compound; space group; case; functional; result
HgZnTeS; Pmc21; -; ML-r2SCAN+rVV10; r2SCAN-BTE orientationally averaged lattice thermal conductivity at 300 K in the isotopically pure limit 1.00 W m-1 K-1
Be4ZnO5; I-4; temperature: 300; ML-r2SCAN+rVV10; r2SCAN-BTE orientationally averaged lattice thermal conductivity at 300 K in the isotopically pure limit 54 W m-1 K-1
LaYTe2Se; No. 166; temperature: 300; ML-r2SCAN+rVV10; r2SCAN-BTE orientationally averaged lattice thermal conductivity at 300 K in the isotopically pure limit 2.78 W m-1 K-1
Cs4SnHgPAu; No. 4; for T = 300 K; ML-r2SCAN+rVV10; lattice thermal conductivity without isotope scattering 0.308 W m-1 K-1
Ba2CaF6; No. 71; for T = 300 K; ML-r2SCAN; lattice thermal conductivity without isotope scattering 3.3 W m-1 K-1
ZnAl4O7; No. 63; -; ML-r2SCAN; r2SCAN-BTE orientationally averaged lattice thermal conductivity at 300 K in the isotopically pure limit 9.9 W m-1 K-1
ScCuGeSe4; No. 147; for T = 300 K; ML-r2SCAN; lattice thermal conductivity without isotope scattering 2.67 W m-1 K-1
Ca5Au2N4; No. 130; for T = 300 K; ML-r2SCAN; lattice thermal conductivity without isotope scattering 3.3 W m-1 K-1
Bi2MnSnS6; No. 58; for T = 300 K; ML-r2SCAN+rVV10; lattice thermal conductivity without isotope scattering 1.41 W m-1 K-1
ordered CaTe0.2Se0.8; No. 87; for T = 300 K; ML-r2SCAN+rVV10; lattice thermal conductivity without isotope scattering 9.2 W m-1 K-1
Mg2MnCd2Se5; No. 42; for T = 300 K; ML-r2SCAN+rVV10; lattice thermal conductivity without isotope scattering 5.3 W m-1 K-1
ScSn2O6; No. 8; for T = 300 K; ML-r2SCAN+U; lattice thermal conductivity without isotope scattering 8.9 W m-1 K-1
EuTl5I6Br; No. 39; temperature: 300; ML-r2SCAN+rVV10; r2SCAN-BTE orientationally averaged lattice thermal conductivity at 300 K in the isotopically pure limit 0.33 W m-1 K-1
BaTiAg2Se18S4; No. 194; for T = 300 K; ML-r2SCAN; lattice thermal conductivity without isotope scattering 0.42 W m-1 K-1
Sn3SO2; No. 14; temperature: 300; ML-r2SCAN+rVV10; r2SCAN-BTE orientationally averaged lattice thermal conductivity at 300 K in the isotopically pure limit 2.10 W m-1 K-1
Ga2MnSe4; No. 227; for T = 300 K; ML-r2SCAN; lattice thermal conductivity without isotope scattering 2.85 W m-1 K-1
MgCuTeO6; No. 163; for T = 300 K; ML-r2SCAN; lattice thermal conductivity without isotope scattering 9.2 W m-1 K-1
Tm2OSe2; No. 14; for T = 300 K; ML-r2SCAN; lattice thermal conductivity without isotope scattering 2.76 W m-1 K-1
NaVTe3W2Se3; No. 193; temperature: 300; ML-r2SCAN+rVV10; r2SCAN-BTE orientationally averaged lattice thermal conductivity at 300 K in the isotopically pure limit 5.0 W m-1 K-1
GdSc3O6; No. 62; for T = 300 K; ML-r2SCAN; lattice thermal conductivity without isotope scattering 3.9 W m-1 K-1
RbCaCo2BiO6; R-3m; at 300 K; ML-r2SCAN; lattice thermal conductivity without isotope scattering 7.1 W m-1 K-1
GaCdAuSiTe4; No. 82; -; ML-r2SCAN+rVV10; r2SCAN-BTE orientationally averaged lattice thermal conductivity at 300 K in the isotopically pure limit 0.41 W m-1 K-1
K2RaZn13O15; No. 59; for T = 300 K; ML-r2SCAN; lattice thermal conductivity without isotope scattering 2.27 W m-1 K-1
Cs4CaMgSnAs8; No. 8; -; ML-r2SCAN+rVV10; r2SCAN-BTE orientationally averaged lattice thermal conductivity at 300 K in the isotopically pure limit 0.69 W m-1 K-1